Estimated by a model fitted to DFT

Calculations on a V_B vacancy next to a Cu atom at an interstitial site in c-BN with estimated HSE06 yield a binding energy of the pair in charge state -1 of 5.58 eV.
With ML-HSE06, we obtain for an empty Ga lattice site directly beside the Br-on-P substitution in zinc-blende GaP a binding energy (positive if they attract) (Fermi level at mid-gap) of 3.14 eV.
Calculations on the 1NN complex of Cl on the O sublattice with substitutional Zn on the Zr site in m-ZrO2 with ML-estimated HSE06 yield a complex binding energy for total charge +3 of 1.94 eV.
Calculations on the F interstitial as a nearest neighbour of Pd at a site normally held by Si in c-Si with ML-HSE06 yield a binding energy for Pd_Si(-1) + F_i(+1) → Pd_Si–F_i(0) of 1.05 eV.
Calculations on a complex of substitutional Ca on the Y site and substitutional Na on the Y site at nearest-neighbour separation in cubic Y2O3 (Ia-3) with ML-predicted HSE06 yield a neutral-state association energy of 0.88 eV.
Calculations on Be on Ga's site next to Mo on Ga's site in β-Ga2O3 with surrogate HSE06 yield a binding energy when E_F lies at mid-gap of 0.94 eV.
With ML-HSE06, we obtain for substitutional Cu on the Hf site and the In_Zr substitutional defect on neighbouring sites in Hf0.5Zr0.5O2 in hafnia's polar orthorhombic form, with Hf and Zr in alternate (001) planes an association energy for Cu_Hf(-2) + In_Zr(-1) → Cu_Hf–In_Zr(-3) of -0.05 eV.
With ML-HSE06, we obtain for the C_O-Nb_Ge complex in α-quartz GeO2 a binding energy (positive if they attract) (C_O(0) + Nb_Ge(+1) → C_O–Nb_Ge(+1)) of 0.07 eV.
With estimated HSE06, we obtain for the As_O-F_O pair in α-Al2O3 (R-3c) a binding energy (positive if they attract) (Fermi level at mid-gap) of 0.9 eV.
With ML-estimated HSE06, we obtain for boron replacing a silicon atom paired with chlorine on the oxygen site in HfSiO4 (I41/amd) a binding energy (positive if they attract) (between neutral defects) of 7.07 eV.
With ML-estimated HSE06, we obtain for Zn in place of one Ga atom beside F substituting for Sb in zinc-blende GaSb a binding energy for all-neutral constituents of 0.89 eV.
Calculations on Al on C's site next to interstitial Mn in 4H-SiC with estimated HSE06 yield a binding energy (positive if they attract) (between neutral defects) of 2 eV.